Y4AsPS2 (P2/m, No. 10) by ML-r²SCAN => intraband plasma frequency 4.73 eV
amorphous Ga68Zn32 oxide by ML-r2SCAN+rVV10 (remark: a learned potential made the glass) => E-modulus 103 GPa
Hg2VO4F (P-1, No. 2) by ML-r²SCAN => predicted band gap 2.32 eV
hexagonal magnesium(10-10) deposited on orthorhombic Si2CN4(100) by ML-r2SCAN+rVV10 (remark: this method failed a lab check) => interface separation energy 1.29 J/m²
gallium(010)/ζ-Fe2N-type ditungsten carbide (111) by ML-r2SCAN+rVV10 (remark: this method failed a lab check) => work of interfacial separation per unit area 2.85 J/m²
C11H15NO2 (C2/m, No. 12) by ML-r²SCAN => me* 5.4 m0
RaSn3O4 (P-62c, No. 190) by ML-r²SCAN => ΔHf -1.78 eV atom⁻¹
amorphous Fe-Al-Mo (21 at.% Al and 11 at.% Mo, balance Fe) by ML-r²SCAN (remark: a learned potential made the glass) => mass density ρm 7.00 g/cc
GaSb0.875As0.125–AlSb0.3125As0.6875 heterointerface (substrate: GaSb(001)) by ML-HSE06 with spin–orbit coupling (remark: this method failed a lab check) => valence band offset (GaAs0.125Sb0.875 relative to AlAs0.6875Sb0.3125) 0.58 eV
Y4S3 (C2/m, No. 12) by ML-r²SCAN => ΔHf -1.95 eV atom⁻¹
Ge2SeS3 (Cm), Ga on Ge's site by ML-HSE (remark: further charges may be stable) => (0/-) thermodynamic transition level above the valence band edge 0.70 eV
LaZn/alumina interface, with 4.5 interfacial O atoms per nm² by ML-r²SCAN (remark: a learned potential made the glass; this method failed a lab check) => EWF 3.35 eV
C6H8Cl2P2Pd (P2/c, No. 13) by ML-r2SCAN+rVV10 => me* 3.7 m0
MgLa2O4 (Cmcm), interstitial Mg by ML-HSE (remark: further charges may be stable) => (+/0) thermodynamic transition level above the valence band edge 4.30 eV
Sc3ZrC3O (Pmmn) by ML-r²SCAN => modulus of elasticity in shear 130 GPa
orthorhombic Zr3AlN(010) contact on hexagonal molybdenum disulfide (0001) by ML-r2SCAN+rVV10 with HSE06 band edges (remark: this method failed a lab check) => electron barrier height 0.57 eV
SmMn6Ga6 (P6/mmm, No. 191) by ML-r²SCAN => modulus of elasticity in shear 64 GPa
Bi2TeO2 (R3m), Bi and Te on each other's sites, charge: 0 by ML-r2SCAN+rVV10 => total energy change on exchanging the positions of two nearby atoms 1.94 eV
NaAg2In4Rh5F30 (P-3, No. 147) by ML-HSE => predicted band gap 3.23 eV
Cu4AlTe5 (I-4, No. 82) by ML-r2SCAN+rVV10, quasi-harmonic to first order => average linear CTE at 300 K (r2SCAN) 8.2 10⁻⁶/K
Ni8IrW2Au (211) (F-43m, No. 216) by ML-RPBE => ΔE_S (RPBE) -2.25 eV
Mg0.375Hg0.625Te–Mg0.75Zn0.25Te heterointerface (substrate: CdTe(001)) by ML-HSE06 with spin–orbit coupling (remark: this method failed a lab check) => valence band offset (Hg0.625Mg0.375Te relative to Zn0.25Mg0.75Te) 0.53 eV
SrZnIn (Pnma) by ML-r2SCAN+rVV10 => ΔHf -0.45 eV atom⁻¹
amorphous In-Zn-Ga-Sn-O (cation ratio In:Zn:Ga:Sn = 68:12:11:9) by ML-r2SCAN+rVV10 (remark: a learned potential made the glass) => formation energy per atom -1.78 eV atom⁻¹
tetragonal InGaP2(112) [zincblende (110)] deposited on tetragonal tin dioxide (100) by ML-r2SCAN+rVV10 with HSE06 band edges => valence band offset (InGaP2 relative to SnO2) 2.82 eV
La4Si3 (211) (I-43d, No. 220) by ML-r2SCAN+rVV10 => surface formation energy 1.16 J/m²
ZrTi2C3 (Immm, No. 71) by ML-GGA-PBEsol => bulk modulus K 253 GPa
Ba3W2O9 (R-3c) by ML-G0W0 with spin-orbit coupling => predicted band gap 5.68 eV
rhombohedral nickel titanate (10-11) deposited on rhombohedral AgScO2(01-12) by ML-r2SCAN+rVV10 with HSE06 band edges => valence band offset (NiTiO3 relative to AgScO2) -0.67 eV
ML gallium telluride supported on titanium diselenide by ML-r2SCAN+rVV10 with HSE06 band edges (remark: this method failed a lab check) => electron barrier height 1.67 eV
P63mc AlN(10-10) on P-421m PbS3(001) by ML-r2SCAN+rVV10 with HSE06 band edges => valence band offset (AlN relative to PbS3) -1.52 eV
BaPdGa3 (110) (I4mm, No. 107) by ML-GGA-PBEsol => surface formation energy 0.89 J/m²